compound; space group; functional; static k value
Ca₂Cu₂CoO₂Se₂; No. 4; ML-r²SCAN and PBEsol+U; 16.3
Na₂CSO₄F₃; No. 3; ML-r²SCAN; 4.34
Bi2Te3; C2/m; ML-r²SCAN+rVV10; 64.8
Rb₄TiO₄; No. 2; ML-r²SCAN+U; 8.0
CaCdSe2; I41/amd; ML-r²SCAN and r²SCAN+rVV10; 21.2
Zr₃HfSn₄O₁₂; No. 6; ML-HSE; 26.3
K₃Al₂P₃; No. 11; ML-r²SCAN and r²SCAN+rVV10; 10.8
Hg₂Sr₃SeS₄; No. 119; ML-r²SCAN and r²SCAN+rVV10; 18.5
Ba2Zn2S2TeSe; P3m1; ML-r²SCAN; 12.1
Sr6CeSnO10; P-1; ML-r²SCAN+U and HSE06; 15.2
Li₈In₂MoW₄O₂₂; No. 160; ML-r²SCANh; 13.1
SrAl₂ThO₆; No. 125; ML-r²SCAN; 21.7
LaScF₆; No. 225; ML-r²SCAN; 6.7
ordered Zr₀.₇₅Ti₀.₂₅O₂; No. 58; ML-r²SCAN; 43.7
In₃WN₅; No. 21; ML-r²SCAN and HSE06; 14.0
Ba₂V₂O₇; No. 14; ML-r²SCAN+U and HSE06; 11.6